Learned estimates of DFT results for known or invented materials (not first-principles results)

| formula | symmetry | method | C13 [GPa] |
|---|---|---|---|
| Mg4Pt2AgMn | R-3m | ML-r2SCAN | 46 |
| Zr18Sc4Ti3Co14Ir3 | Cmm2 | ML-r2SCAN | 94 |
| CaCu4Au | P21212 | ML-r2SCAN | 81 |
| PuTh3Sc6Ti2N12 | C2/m | ML-r2SCAN | 113 |
| La2Ni | P4/mmm | ML-r2SCAN | 30 |
| Ti3Nb3SiC5 | C2/m | ML-r2SCAN | 152 |
| ZrTa4Ti2V | P4/mmm | ML-r2SCAN | 121 |
| Mg5Ag | Cmmm | ML-r2SCAN | 37 |
| Sc2Rh2AuGe3 | Amm2 | ML-r2SCAN | 103 |
| BaSrGe2Au2 | Pmmn | ML-r2SCAN | 39 |
| Ti6Te3O2N | C2/m | ML-r2SCAN | 70 |
| Ba5Ca3Al2N5 | P-3m1 | ML-r2SCAN+rVV10 | 10 |
| Y5Ni2Pt2Au | C2 | ML-r2SCAN | 73 |
| HfMg5 | Cmmm | ML-r2SCAN | 39 |
| O6Al | P4/mmm | ML-r2SCAN | 18 |
| Fe3Mn3Ni2 | Pmmm | ML-r2SCAN | 118 |
| Co3TaNb4 | Immm | ML-r2SCAN | 148 |
| Hf15Nb6Fe5Mo6Ir | P1 | ML-r2SCAN | 111 |
| Tc3B2Se3S6 | P21/c | ML-r2SCAN+rVV10 | 16 |
| Rh2Ga9Sn | P4/mmm | ML-r2SCAN | 70 |
| BaPtIn | Pnma | ML-r2SCAN | 41 |
| Cu2AlSnTe4 | I-42m | ML-r2SCAN+rVV10 | 42 |
| Ti6GaCu13Pt14 | Cmmm | ML-r2SCAN | 170 |
| BAlSe3 | Pna21 | ML-r2SCAN+U | 20 |